Ga₆Sc₂Y [P6/mmm, no. 191]
functional: ML-DFT-r2SCAN
colour CIELAB (L*): 76.8

PdPtCuGa [Pmmm]
functional: ML-DFT-r2SCAN
colour CIELAB (L*): 82.3

InAuSc₃ [Pmmn, no. 59]
functional: ML-DFT-r2SCAN
colour CIELAB (L*): 74.2

GaCr₈Ta₃ [P3m1, no. 156]
functional: ML-DFT-r2SCAN
colour CIELAB (L*): 82.4